# Surrogate-model predictions for possibly hypothetical materials (not simulated directly)

When amorphous Fe92Ge8 oxynitride with 44% N is calculated with ML-r²SCAN (remark: a learned potential made the glass), the static dielectric constant is 16.7.

When non-crystalline (La2O3)0.243(Sc2O3)0.228(SiO2)0.324(GeO2)0.206 is calculated with ML-r²SCAN (remark: a learned potential made the glass), the static dielectric constant is 15.6.

We ran ML-r²SCAN on amorphous Ge23S52Te25 (remark: a learned potential made the glass) and found that its static dielectric constant is 9.6.

We ran ML-r²SCAN on non-crystalline (SrO)0.843(Ga2O3)0.096(In2O3)0.028(SnO2)0.034 (remark: a learned potential made the glass) and found that its static dielectric constant is 13.5.

When non-crystalline Si0.79Zr0.21O0.8N0.8 is calculated with ML-r²SCAN (remark: a learned potential made the glass), the static dielectric constant is 9.4.

We ran ML-r²SCAN on amorphous Ba51Mo49 oxynitride with 16% N (remark: a learned potential made the glass) and found that its static dielectric constant is 12.6.

We ran ML-r²SCAN on amorphous Si19H35B29N17 at 2.102 g/cm³ (remark: a learned potential made the glass) and found that its static dielectric constant is 9.0.

When non-crystalline (TeO2)0.4(HfO2)0.3(SnO2)0.3 is calculated with ML-r²SCAN (remark: a learned potential made the glass), the static dielectric constant is 15.9.

When non-crystalline (La2O3)0.522(HfO2)0.261(Y2O3)0.122(B2O3)0.096 is calculated with ML-r²SCAN (remark: a learned potential made the glass), the static dielectric constant is 22.5.

We ran ML-r²SCAN on amorphous Si95Zr5 oxynitride with 50% N (remark: a learned potential made the glass) and found that its static dielectric constant is 6.80.

We ran ML-r²SCAN on non-crystalline Mg13As30Se57 (remark: a learned potential made the glass) and found that its static dielectric constant is 11.7.

We ran ML-r²SCAN on non-crystalline Si0.71Al0.29O1.615N0.16 (remark: a learned potential made the glass) and found that its static dielectric constant is 5.09.

When non-crystalline (MgO)0.55(WO3)0.45 is calculated with ML-r²SCAN (remark: a learned potential made the glass), the static dielectric constant is 10.5.

We ran ML-r²SCAN on non-crystalline (WO3)0.844(La2O3)0.156 (remark: a learned potential made the glass) and found that its static dielectric constant is 12.0.

We ran ML-r²SCAN on non-crystalline Bi66Ge26Se8 (remark: a learned potential made the glass) and found that its static dielectric constant is 34.7.

When amorphous Hf93Mo7 oxide is calculated with ML-r²SCAN (remark: a learned potential made the glass), the static dielectric constant is 19.0.

When amorphous Si39Hf35Al16Zr10 oxynitride with 22% N is calculated with ML-r²SCAN (remark: a learned potential made the glass), the static dielectric constant is 12.2.

We ran ML-r²SCAN on non-crystalline (Ta2O5)0.761(ZrO2)0.165(Ga2O3)0.073 (remark: a learned potential made the glass) and found that its static dielectric constant is 18.1.

We ran ML-r²SCAN on amorphous P74Sr26 oxide (remark: a learned potential made the glass) and found that its static dielectric constant is 6.48.

When non-crystalline (Bi2O3)0.538(TeO2)0.369(GeO2)0.092 is calculated with ML-r²SCAN (remark: a learned potential made the glass), the static dielectric constant is 25.6.

We ran ML-r²SCAN on non-crystalline (MgO)0.93(SiO2)0.07 (remark: a learned potential made the glass) and found that its static dielectric constant is 9.6.

We ran ML-r²SCAN on amorphous Mo47B31Nb22 oxide (remark: a learned potential made the glass) and found that its static dielectric constant is 11.4.

When non-crystalline (SnO2)0.539(SiO2)0.311(HfO2)0.114(In2O3)0.036 is calculated with ML-r²SCAN (remark: a learned potential made the glass), the static dielectric constant is 11.4.

We ran ML-r²SCAN on non-crystalline Al2O3-HfO2-TeO2-Y2O3 (27.7 mol% Al2O3, 25.7 mol% TeO2 and 7.4 mol% Y2O3, balance HfO2) (remark: a learned potential made the glass) and found that its static dielectric constant is 14.3.

We ran ML-r²SCAN on non-crystalline (TiO2)0.57(HfO2)0.43 (remark: a learned potential made the glass) and found that its static dielectric constant is 24.7.

When non-crystalline Zn54Si23Te23 is calculated with ML-r²SCAN (remark: a learned potential made the glass), the static dielectric constant is 17.5.

We ran ML-r²SCAN on amorphous B27Si4Se69 (remark: a learned potential made the glass) and found that its static dielectric constant is 6.73.

When non-crystalline (Al2O3)0.82(Ta2O5)0.14(Nb2O5)0.04 is calculated with ML-r²SCAN (remark: a learned potential made the glass), the static dielectric constant is 10.5.

We ran ML-r²SCAN on amorphous Zr52Co48 oxide (remark: a learned potential made the glass) and found that its static dielectric constant is 19.9.

We ran ML-r²SCAN on amorphous Si61Pd39 oxide (remark: a learned potential made the glass) and found that its static dielectric constant is 6.60.

We ran ML-r²SCAN on amorphous Hf78Si22 oxynitride with 43% N (remark: a learned potential made the glass) and found that its static dielectric constant is 19.6.

We ran ML-r²SCAN on non-crystalline WO3-doped ZrO2 (8 mol% WO3) (remark: a learned potential made the glass) and found that its static dielectric constant is 23.0.